Estimates, from a fitted model

# ML-estimated band gap [eV]; ML-estimated volume per atom [Å³]
EuGeAg2Se4 [P3221] 1.87 25.3
SrFBiSe2 0.77 25.0
Mn6Ba8H2O21 1.75 13.70
Ca2SrIn2O6 [I4/mmm] 3.82 14.47
GaRbSe2 2.71 30.2
HgAs2O4 3.06 16.08
Co0.25Ni0.75P2 0.33 13.80
Y3Mg5O9F 6.17 11.59
Zn6Sb4Mo5O27 3.64 14.44
NaAg3TiS4 1.98 22.8
ReNa2SO6 2.34 13.20
FeNd2Ge2S6O 1.59 20.9
EuKSiTe4 1.21 34.9
EuSe6Tl2Sn 1.03 28.3
Ga2Ca3O5I2 4.22 19.42
Ce2Si1.97Al0.5O3.5N4.03 2.87 13.39
Co2Ta2O7 2.85 11.17
Ca3N1.88O0.12 [R-3c] 1.81 17.96
Na3Te0.1Se0.9H 3.20 19.54
CsNd2AgSe4 1.75 29.4
K4N9S9 2.79 20.5
Ti2V2Ba2O11 2.61 14.07
LaAlSn12Se6S9 1.17 26.0
CsCdNO3 3.52 18.37
Ge0.9Sn0.1Bi2Te4 0.21 31.2
Hg2.85Cd0.15AsSe4Br 2.09 27.2
BaBe2As2 0.94 20.0
Cd2P3Se9 2.14 25.5
Mg2SrSe3 3.72 24.2
Pr0.97Ce0.03P3O9 7.69 13.56
Zn0.68Mg0.32Ga2O4 4.64 10.48
TaHO2 3.38 9.38